The following values are all machine-learning estimates of the named functional's results, rather than calculations or measurements. Some random noise has been added.

Q: What is the ML-estimated r²SCAN relaxed interfacial work of separation for the Ir(111)/Pd₂Si(0001) stack with C at a coverage of 0.19 ML between the layers (remark: not checked against measurements)? A: about 2.8 J/m^2.
The ML-estimated HSE06 result for the binding energy Eb (neutral pair from neutral constituents, isolated defects minus complex) of the F_{As}-Li_{i} complex in zincblende boron arsenide is 1.5 eV.
Going by ML-estimated HSE06, the association energy for neutral defects (> 0 is attractive) for the vacancy–bromine complex (Va(Sr)–Br(O)) in tetragonal strontium titanate should be 4.03 eV.
We report the ML-estimated HSE06 association energy (neutral pair from neutral constituents, > 0 is attractive) for a complex of a silver atom occupying a silicon lattice site and a calcium atom occupying a silicon lattice site in zincblende Si0.5Ge0.5 (#216, modeled as an ordered alloy) as 1.12 eV.
In this work, the binding energy (positive if they attract) (between neutral defects) for the Pt<sub>Ge</sub>–Al<sub>i</sub> pair in zinc-blende SiGe (F-43m, #216, alloy in an ordered configuration) at the ML-estimated HSE06 level is 2.8 eV.
For a Ce vacancy complexed with an O vacancy in ceria (CeO2), we find the ML-estimated HSE06 binding energy (positive if they attract) (between neutral defects) to be about 3.3 eV.
The ML-estimated r²SCAN relaxed work of separation (impurity left on the energetically preferred surface) for an interface holding B impurities at 1.1e15 cm⁻² between NiAl(110) and Ni₂B(112) (remark: not checked against measurements) is 2.3 J/m^2.
According to ML-estimated HSE06, the association energy (positive = bound) for neutral defects for Mg on Si's site next to interstitial Pt in zinc-blende SiGe (F-43m, an ordered alloy) equals 1.70 eV.
Within ML-estimated HSE06, the binding energy (neutral defects, > 0 is attractive) for C in an interstitial position complexed with Mn in an interstitial position in tetragonal tin(II) oxide comes to 1.5 eV.
Entry for the Pd₅B₂/Ge(111) heterointerface hosting one P atom in place of a host Ge atom (remark: an idealized interface): ML-estimated r²SCAN interfacial segregation energy = -0.8 eV.
Going by ML-estimated HSE06, the pair binding energy for neutral pair from neutral constituents (energy released on pairing) for a Ta$_{\mathrm{i}}$-Fe$_{\mathrm{i}}$ pair in diamond cubic Si (Fd-3m, #227) should be about 1.1 eV.
With exchange and correlation described by ML-estimated HSE06, the binding energy (positive means attraction) for neutral defects for a selenium atom occupying an oxygen lattice site next to a tin atom occupying a zirconium lattice site in tetragonal zirconium silicate (ZrSiO4) (I41/amd) is 1.0 eV.
The ML-estimated HSE06 result for the Eb (positive if bound) for neutral defects of Ag on the W site next to Zr on the W site (AgW–ZrW) in 2H-WSe2 is 0.64 eV.
With the ML-estimated r²SCAN functional, the minimum segregation energy (interface minus semiconductor interior, at the most favourable site) for interstitial Co at the ScGe/Si(001) interface (remark: an idealized interface) works out to -2.1 eV.
Checked the ML-estimated r²SCAN+rVV10 separation energy per unit area (after relaxation, impurity kept on the side that minimizes the energy) for a film of Bi(0001) on La₂O₃(0001) with 3.3e14 atoms/cm² of N at the interface (remark: this method failed a lab check: a work of adhesion's change between two substrates) and got about 0.39 J/m^2.
If you need the work of adhesion (energy per area to part the interface into relaxed surfaces, leaving the impurity where the energy is lower) for an overlayer of Li(110) on B-terminated TiB₂(0001) with an amount of O equivalent to 1.11 ML at the buried interface (remark: not checked against measurements), ML-estimated r²SCAN gives about 0.9 J/m^2.
If ML-estimated r²SCAN is used for the interface between Ba(110) and Ni₂Si(100) containing C at 5.8 atoms per nm² (remark: not checked against measurements), the resulting relaxed film-substrate work of separation is 1.3 J/m^2.
With exchange and correlation described by ML-estimated r²SCAN+rVV10, the work of separation (relaxed, with the impurity staying on whichever surface gives the lower energy) for the Sn(100)/ZrSiO₄(101) junction incorporating Zr at a coverage of 1.20 ML (remark: this method failed a lab check: a work of adhesion's change between two substrates) is 1.8 J/m^2.
